Machine-learning estimates, not calculations

V5Si3(101) [I4/mcm]/RuAl(100) [Pm-3m] was studied in ML-estimated r2SCAN+rVV10, where its work of separation W_sep equals 5.67 J/m2.

Co(111) [Fm-3m]/TeO2(101) [P4_12_12] was studied in ML-estimated r2SCAN+rVV10 (remark: this method failed a lab check: work of separation), where its work of separation W_sep equals 1.5 J/m2.

P63/mmc Sr(10-11) on R-3m RbLuSe2(10-11) was studied in ML-estimated r2SCAN+rVV10 (remark: this method failed a lab check: work of separation), where its work of separation W_sep equals 0.49 J/m2.

Within ML-estimated r2SCAN+rVV10, Tm(0001) [P6_3/mmc]/Ir2Si(001) [Pnma] is found to have a work of separation W_sep of 4.72 J/m2.

Ni3Si(100) [Pm-3m]/NiB(110) [Cmcm] was studied in ML-estimated r2SCAN+rVV10, where its work of separation W_sep equals 4.28 J/m2.

the VB(111)–Pb(111) interface was studied in ML-estimated r2SCAN+rVV10 (remark: this method has passed no lab check, and failed one on pairs that react), where its work of separation W_sep equals 1.72 J/m2.

Nb3Se4(10-10) [P6_3/m]/PbSe(110) [Fm-3m] was studied in ML-estimated r2SCAN+rVV10 (remark: this method failed a lab check: work of separation), where its work of separation W_sep equals 0.92 J/m2.

Mg3NF3(100) [Pm-3m]/BaH2(001) [Pnma] was studied in ML-estimated r2SCAN+rVV10, where its work of separation W_sep equals 0.79 J/m2.